Approximate values from a learned model for known or invented materials (not first-principles results).

ML-DFT-r2SCAN run on Y2Ag5Al5 (space group Pmmm), neutral Al vacancy, Al-rich finished: formation energy = 1.39 eV
ML-DFT-HSE06 run on HfP2S6 (space group Fdd2) finished: electronic dielectric constant = 4.53
ML-DFT-r2SCAN run on NdCuMnTe3 (space group Cmcm) finished: ion-clamped dielectric constant (r²SCAN) = 10.9
ML-DFT-HSE06 run on Hg3O6W (space group Pc) finished: predicted band-gap energy = 2.74 eV
ML-DFT-r2SCAN run on amorphous niobium hafnium aluminum oxide (Nb0.42Hf0.32Al0.26O2.08) (remark: a learned potential made the glass) finished: DC dielectric constant = 17.1
ML-r2SCAN+rVV10 with HSE06 band edges run on Bi4SnTe7 (space group P-3m1), vacancy on the bismuth sublattice (VBi), growth conditions most conducive to defect formation (remark: further charges may be stable) finished: formation energy ΔEf with the Fermi level at the center of the bandgap = 0.34 eV
ML-r2SCAN+rVV10 run on Br4HgSnTl2 (space group C2/m) finished: ΔEf = -0.72 eV/atom
ML-DFT-r2SCAN run on InLa2Sc (space group Fm-3m), (331) slab finished: work function = 3.07 eV